These calculated values have been blurred a little, so none is exact

{"compound": "rhombohedral LaAlO3", "space_group": "R-3c", "system": "Hf on Al's site next to Mg on Al's site", "method": "approximate HSE06", "binding energy (positive if they attract) (between neutral defects) [eV]": 5.34}
{"compound": "diamond cubic Si", "space_group": "Fd-3m", "system": "Ge on Si's site next to interstitial Cl", "method": "approximate HSE06", "binding energy (positive if they attract) (between neutral defects) [eV]": 0.11}
{"compound": "cubic Y2O3", "space_group": "Ia-3", "system": "F on O's site next to interstitial H", "method": "approximate HSE06", "binding energy (positive if they attract) (F_O(0) + H_i(-1) → F_O–H_i(-1)) [eV]": 0.38}
{"compound": "rutile O2Ti", "system": "pair made of Nb replacing Ti and H at an interstitial site", "method": "approximate HSE06", "remark": "sensitive to the host's soft mode", "binding energy (positive if they attract) (Nb_Ti(0) + H_i(0) → Nb_Ti–H_i(0)) [eV]": 0.02}